ML estimates for materials that may not exist (not calculations):

[ML-r2SCAN+rVV10] Ag2FeGaSe4 in I-4, at 300 K: lattice thermal conductivity = 0.58 W/(m K)
[ML-r2SCAN+rVV10] Na2ZnSi2S6 in Cc, at 300 K: lattice thermal conductivity = 0.81 W/(m K)
[ML-r2SCAN+U] In2GaScO6 in R3, at 300 K: lattice thermal conductivity = 9.5 W/(m K)
[ML-r2SCAN+U] NaSmCoTeO6 in P2_1, at 300 K: lattice thermal conductivity = 3.52 W/(m K)
[ML-r2SCAN meta-GGA] Zn5O2(AsO4)2 in P-1, at 300 K: lattice thermal conductivity = 1.97 W/(m K)
[ML-r2SCAN meta-GGA] Tl2HgO2 in C2/m, at 300 K: lattice thermal conductivity = 1.39 W/(m K)
[ML-r2SCAN meta-GGA] gallium fluoride in Pnma, at 300 K: lattice thermal conductivity = 7.1 W/(m K)
[ML-r2SCAN meta-GGA] Y2O2S in P-3m1, at 300 K: lattice thermal conductivity = 16.3 W/(m K)
[ML-r2SCAN+U] PtSe2O5 in Pbcn, at 300 K: lattice thermal conductivity = 3.59 W/(m K)
[ML-r2SCAN meta-GGA] SrAlMo3O9 in P-1, at 300 K: lattice thermal conductivity = 4.8 W/(m K)
[ML-r2SCAN meta-GGA] BaCdHf7O16 in R3, at 300 K: lattice thermal conductivity = 3.43 W/(m K)
[ML-r2SCAN+rVV10] Ba2La4Al2GeAu4S18 in P-1, at 300 K: lattice thermal conductivity = 0.70 W/(m K)